Surrogate-model predictions

surrogate r2SCAN+rVV10 predicts that WC(10-10)/BeTe(110) (remark: this method failed a lab check: work of separation) has a work of separation of 1.1 J/m².

surrogate r2SCAN+rVV10 gives PrSF(001)/Bi2TeO6(010) a work of separation of 1.2 J/m².

surrogate r2SCAN+rVV10 predicts that SrNb2O6(010)/InGaSb2(100) [zincblende (110)] has a work of separation of 0.4 J/m².

surrogate r2SCAN+rVV10 gives NbIr3(100)/V2GaC(0001) a work of separation of 6.2 J/m².

surrogate r2SCAN+rVV10 predicts that Hf(0001) in contact with MnP-structured PdSi(011) (remark: this method has passed no lab check, and failed one on pairs that react) has a work of separation of 3.7 J/m².

surrogate r2SCAN+rVV10 predicts that Pm-3m PdCu3(110) on Imma BaAg2(011) has a work of separation of 2.1 J/m².

surrogate r2SCAN+rVV10 predicts that FePt(001)/Ca3WO6(001) (remark: this method failed a lab check: work of separation) has a work of separation of 1.4 J/m².

surrogate r2SCAN+rVV10 gives VH2(110)/KDyS2(10-14) (remark: this method failed a lab check: work of separation) a work of separation of 1.2 J/m².